Estimated by a model fitted to DFT

compound	functional	remark	work of separation W_sep [J/m²]
film of Cmc21 MoP2 (021) on P6422 TaSi2 (10-11)	ML-estimated r²SCAN+rVV10	-	2.66
Pm-3m YPt3(100) on P6/mmm YCo5(0001)	ML-estimated r²SCAN+rVV10	-	4.13
film of Pnma PtSi (011) on P-62m Pd2Ge (10-10)	ML-estimated r²SCAN+rVV10	-	2.75
film of P21/c MoO2 (100) on R-3m RbTbS2 (10-14)	ML-estimated r²SCAN+rVV10	this method failed a lab check: work of separation	0.92